Estimates, from a fitted model

# ML-estimated band gap [eV]
Ba₂Cl₂CoO₂, 3.1
CaGeN2, 3.7
Na₀.₇₅Rb₂.₂₅MoBrO₄ (P4/nmm, #129), 4.3
CsErZn₀.₉₄Fe₀.₀₆Se₃, 2.2
LaS₃Tb (Pnma, #62), 2.2
Ba2CaSO6, 5.2
ZnHg₃Se₁.₇O₀.₃Cl₄, 2.4
Cs0.8Rb1.2TeBr6, 2.1
Bi₂O₂S₃Sr₂ (P2₁/c, #14), 1.8
FeScSe3, 0.65
Ba₂As₁.₅Bi₀.₅S₅, 1.7
Sr₁.₈₈P₁₄.₃Cl₀.₇O₃₂, 6.7
Cu₀.₁Cs₀.₉RbP₂Se₈, 2.0
Rb2Sb8Se3, 1.1
STe, 1.4
Se₀.₀₄S₀.₉₆, 2.6
CsBaB5O9, 4.7
BeIn₂S₄ (P4̄2m, #111), 2.8
MgNa₂Se₆Sn₂, 2.2
LaHSe (P63/mmc), 2.2
NdSe₃Tl, 1.2
NaLu4Ta3O12, 3.4
Cs20Ge3O12Zr8, 1.3
Fe₂In₂O₅, 1.9